ML estimates for real and hypothetical materials:

1. (001) orthorhombic Sc$_4$As$_2$S$_3$ surface (No. 71): ML-r²SCAN+rVV10 surface formation energy 0.75 J m-2
2. OsPS (Fd-3m): ML-HSEsol high-frequency dielectric constant 14.0
3. NbSi$_2$/ZnO (10-10) interface: ML-DFT-r2SCAN areal energy density of the interface 1.26 J m-2
4. triclinic C$_{16}$H$_8$Cl$_2$Fe$_2$N$_4$O$_2$ (No. 2): ML-r²SCAN+rVV10 hole effective mass 21.0 m_e